Task: estimate the ML-r2SCAN+rVV10 result for Zr3GeO8(001) [I-42m] on top of ZnTe(110) [F-43m] (remark: this method failed a lab check).
Answer: work of separation 0.4 J/m²

Q: What does ML-r2SCAN+rVV10 give for I-4 Cu2ZnSnSe4(100) on C2/m Ga2O3(100) (remark: this method failed a lab check)?
A: The work of separation is 0.2 J/m².

Task: estimate the ML-r2SCAN+rVV10 result for Li2Se(110) [Fm-3m] on top of PbZrO3(001) [Pbam] (remark: this method failed a lab check).
Answer: work of separation 1.0 J/m²

Task: estimate the ML-r2SCAN+rVV10 result for CsF(100) [Fm-3m] on top of Si3N4(11-20) [P63/m] (remark: this method failed a lab check).
Answer: work of separation 1.7 J/m²

Q: What does ML-r2SCAN+rVV10 give for Fm-3m Al(111) on I41/amd Mo2N(001) (remark: this method failed a lab check)?
A: The work of separation is 2.8 J/m².

Task: estimate the ML-r2SCAN+rVV10 result for LaSe(100) [Fm-3m] on top of Au2O3(010) [Fdd2] (remark: this method failed a lab check).
Answer: work of separation 5.0 J/m²

Task: estimate the ML-r2SCAN+rVV10 result for KBrO3(11-20) [R3m] on top of Co2FeAl(100) [Fm-3m] (remark: this method failed a lab check).
Answer: work of separation 2.6 J/m²

Task: estimate the ML-r2SCAN+rVV10 result for F-43m AlAs(110) on P21/m Bi2In4S9(001) (remark: this method failed a lab check).
Answer: work of separation 1.0 J/m²

Task: estimate the ML-r2SCAN+rVV10 result for Pd20Te7(11-20) [R-3] on top of BaSnO3(110) [Pm-3m] (remark: this method failed a lab check).
Answer: work of separation 1.2 J/m²

Task: estimate the ML-r2SCAN+rVV10 result for Pt2Si(100) [I4/mmm] on top of ZnSiN2(010) [Pna21] (remark: this method failed a lab check).
Answer: work of separation 2.0 J/m²

Q: What does ML-r2SCAN+rVV10 give for YAlO3(001) [Pnma] on top of HfO2(110) [Fm-3m], lattice match 2 (remark: this method failed a lab check)?
A: The work of separation is 2.5 J/m².

Task: estimate the ML-r2SCAN+rVV10 result for RuTe2(100) [Pa-3] on top of NbIr(110) [P4/mmm] (remark: this method failed a lab check).
Answer: work of separation 2.8 J/m²